Surrogate-model predictions

Q: What does ML-predicted HSE06 give for the V_O-K_i pair in monoclinic HfO2?
A: The pair binding energy for a Fermi level at the conduction band's bottom is 1.29 eV.

Task: estimate the ML-estimated HSE06 result for a complex of F in place of one O atom and S on the O site in alpha-Al2O3 (space group R-3c) (remark: shallow levels aren't counted).
Answer: +5/+3 level, VBM-referenced 0.21 eV